Machine-learning estimates, not calculations

When the W_In-Nb_In associate in c-In2O3 is calculated with ML-predicted HSE06, the pairing energy (positive = bound) for neutral defects is -0.79 eV. When S on O's site next to interstitial Co in β-Ga2O3 in C2/m is calculated with ML-predicted HSE06, the pairing energy (positive = bound) for (S_O-Co_i)⁺² from S_O⁰ + Co_i⁺² is -0.04 eV. We ran ML-HSE06 on the S_P-Fe_In associate in InP and found that its pairing energy (positive = bound) for neutral defects is 1.25 eV. We ran ML-predicted HSE06 on the Cl_i-Be_Al associate in α-Al2O3 and found that its pairing energy (positive = bound) for neutral defects is 3.59 eV. We ran surrogate HSE06 on the Te_O-N_O associate in α-BeO and found that its pairing energy (positive = bound) for neutral defects is 0.83 eV. When Mg on Al's site next to Sn on Al's site in wurtzite AlN in P63mc is calculated with ML-HSE06, the pairing energy (positive = bound) for (Mg_Al-Sn_Al)⁺¹ from Mg_Al⁰ + Sn_Al⁺¹ is 0.11 eV. When the Ta_Hf-Be_Hf associate in zircon-type HfSiO4 is calculated with estimated HSE06, the pairing energy (positive = bound) for (Be_Hf-Ta_Hf)⁺² from Be_Hf⁺¹ + Ta_Hf⁺¹ is -0.03 eV. We ran estimated HSE06 on the Fe_i-P_Sn associate in tetragonal SnO and found that its pairing energy (positive = bound) for neutral defects is 1.67 eV. We ran ML-estimated HSE06 on the S_O-Ga_Mg associate in MgO and found that its pairing energy (positive = bound) for (Ga_Mg-S_O)⁺³ from Ga_Mg⁺¹ + S_O⁺² is -0.61 eV. We ran estimated HSE06 on the O_i-H_i associate in GaN and found that its pairing energy (positive = bound) for (H_i-O_i)⁻¹ from H_i⁺¹ + O_i⁻² is 2.1 eV. We ran estimated HSE06 on B on Zr's site next to Ti on Zr's site in HfZrO4 in Pc (an ordered alloy) and found that its pairing energy (positive = bound) for EF = Ev + Eg/2 is 0.33 eV. We ran ML-estimated HSE06 on the Be_i-B_Hf associate in m-HfO2 and found that its pairing energy (positive = bound) for (B_Hf-Be_i)⁺² from B_Hf⁰ + Be_i⁺² is 1.48 eV. When Li on Ge's site next to Ti on Ge's site in α-quartz GeO2 in P3121 is calculated with surrogate HSE06, the pairing energy (positive = bound) for (Li_Ge-Ti_Ge)⁻³ from Li_Ge⁻³ + Ti_Ge⁰ is 0.3 eV. We ran ML-HSE06 on the Li_i-O_C associate in 4H-SiC in P63mc, hexagonal and found that its pairing energy (positive = bound) for (O_C-Li_i)⁺³ from O_C⁺² + Li_i⁺¹ is -0.86 eV. We ran ML-estimated HSE06 on the Na_i-Li_Si associate in beta-Si3N4 in P63/m, hexagonal and found that its pairing energy (positive = bound) for neutral defects is 5.85 eV. We ran surrogate HSE06 on the Cu_i-Pd_Si associate in Si and found that its pairing energy (positive = bound) for (Pd_Si-Cu_i)⁺¹ from Pd_Si⁰ + Cu_i⁺¹ is 0.5 eV.